Q: What does ML-DFT-HSE06 give for VGaS₄ (space group P4̄n2)?
A: The high-frequency dielectric constant is 5.41.

Q: What does ML-r2SCAN+rVV10 give for cubic LaSn₃(111)/InSe(0001) [P6̄m2] (remark: this method failed a lab check)?
A: The W_sep is 0.43 J/m^2.

Q: What does ML-DFT-HSE06 give for C₉H₁₁NO₃S (space group C2)?
A: The estimated band gap is 4.97 eV.

Task: estimate the ML-HSE06+SOC result for AlAs0.25P0.75/Zn0.8125Mg0.1875S0.6875Te0.3125 on GaAs(001) (remark: this method failed a lab check).
Answer: VBO (AlAs₀.₂₅P₀.₇₅ relative to Zn₀.₈₁₂₅Mg₀.₁₈₇₅S₀.₆₈₇₅Te₀.₃₁₂₅) -0.05 eV

Task: estimate the ML-r2SCAN with HSE06's shift result for a-Si–Al–B–O–N (21.1 at.% Si, 8.7 at.% Al, 7.9 at.% B, 52.3 at.% O and 10 at.% N) (remark: a learned potential made the glass; this method failed a lab check).
Answer: estimated Tauc gap 6.02 eV

Task: estimate the ML-r2SCAN+rVV10 result for NaBa₄Cr₃S₁₀I (space group Fmm2).
Answer: estimated band gap 0.22 eV

Q: What does ML-DFT-r2SCAN give for BaSr₂CaH₈ (space group Pnma)?
A: The CBM effective mass is 0.83 m₀.

Q: What does ML-r2SCAN+rVV10 give for the (41-50) surface of KNa7P8Se24 (space group P63mc)?
A: The surface energy per unit area is 0.26 J/m^2.

Q: What does ML-r2SCAN+rVV10 give for Ir(111) on V-ended VB2(0001) (aluminium diboride structure) (remark: this method failed a lab check)?
A: The W_sep is 6.33 J/m^2.

Q: What does ML-DFT-r2SCAN give for a MgRh contact on InGaAs₂(001)?
A: The areal energy density of the interface is 0.15 J/m^2.

Q: What does ML-DFT-r2SCAN give for Mg₃Zn₂Ga₄ (space group C2/m)?
A: The E_f is -0.10 eV per atom.

Q: What does ML-r2SCAN+rVV10 give for bcc Nb(111)/orthorhombic FeP₂(010) (remark: this method failed a lab check)?
A: The W_sep is 3.73 J/m^2.

Q: What does ML-DFT-r2SCAN give for OsRu on amorphous HfO2 (remark: a learned potential made the glass)?
A: The work of separation W_sep without relaxation is 2.16 J/m^2.

Task: estimate the ML-r2SCAN+rVV10 result for amorphous Ge10Si5Te85 (remark: a learned potential made the glass).
Answer: density 5.39 g/cm3

Task: estimate the ML-DFT-r2SCAN result for YbZn₄Bi (space group F4̄3m).
Answer: E_f -0.21 eV per atom

Q: What does ML-DFT-r2SCAN give for ZnGeSeS₂O₄ (space group P6₃mc) (for T = 300 K)?
A: The lattice thermal conductivity κ_pure of isotopically pure material is 4.3 W m⁻¹ K⁻¹.

Q: What does ML-r2SCAN+rVV10 with HSE06 band edges give for a Bi_Se center in kesterite AgCuZnSnSe₄ (remark: further charges may be stable)?
A: The ε(0/-1) − Ev is 0.58 eV.

Task: estimate the ML-r2SCAN with hybrid band edges result for the La₀.₉Sc₀.₁O₁.₀₉N₀.₂₇/single-layer WS₂ heterojunction (remark: a learned potential made the glass; this method failed a lab check).
Answer: CBO (La₀.₉Sc₀.₁O₁.₀₉N₀.₂₇ relative to WS₂) 2.51 eV

Task: estimate the ML-r2SCAN+rVV10 with HSE06 band edges result for tetragonal SrHBr(001)/cubic SrTiO₃(100).
Answer: VBO (SrHBr relative to SrTiO₃) -0.39 eV

Task: estimate the ML model of the study of a defect (r2SCAN, against HSE06's band edges) result for a F_O center in LaCu₂InO₅ (space group Pnma) (remark: further charges may be stable).
Answer: defect formation energy (DFE) with EF at the center of the band gap, under defect-favoring growth conditions 0.56 eV

Q: What does ML-r2SCAN+rVV10 with HSE06 band edges give for Ni(111) on Sc2Si2O7(111) (thortveitite structure)?
A: The Schottky barrier height for electrons is 2.29 eV.

Task: estimate the ML-DFT-r2SCAN result for the (110) surface of RaNdAlO4 (space group I4mm) (remark: 4f levels left out).
Answer: ionization energy 4.97 eV

Q: What does ML-DFT-r2SCAN give for KZnCl3 (space group Cmcm)?
A: The estimated band gap is 4.63 eV.

Q: What does ML-DFT-r2SCAN give for RhTe2 on InGaAs2(110)?
A: The areal energy density of the interface is 0.54 J/m^2.